Neural-network predictions for known or invented materials (not simulated directly).

Sr2CaPd3Ge4 (P-4m2); ML-r2SCAN+rVV10; hydrostatic bulk modulus 73 GPa
Ag₂F₆RhTl (No. 148); ML-r2SCAN; hydrostatic bulk modulus 42 GPa
Co₂Fe₃P₆Se₂₄Te (No. 1); ML-r2SCAN+U; hydrostatic bulk modulus 23 GPa
Ag₂H₂Lu₄N₄ (No. 14); ML-r2SCAN+rVV10; hydrostatic bulk modulus 118 GPa
La₂LiO₄Rb (No. 63); ML-r2SCAN; hydrostatic bulk modulus 76 GPa
Ag₂Ca₂Y₃ (No. 12); ML-r2SCAN; hydrostatic bulk modulus 38 GPa
Mn₂RhSe₄ (No. 12); ML-r2SCAN; hydrostatic bulk modulus 65 GPa
CuMnSnSe4 (P-43m); ML-r2SCAN; hydrostatic bulk modulus 56 GPa
AlCr₇Ni₁₆Sc₆Si₇ (No. 139); ML-r2SCAN; hydrostatic bulk modulus 150 GPa
Cu₉Hf₄Rh₃Sc₈ (No. 129); ML-r2SCAN; hydrostatic bulk modulus 118 GPa
SrMgFe(AsO4)2 (P-1); ML-r2SCAN+U; hydrostatic bulk modulus 79 GPa
AgBO₂ (No. 15); ML-r2SCAN+rVV10; hydrostatic bulk modulus 68 GPa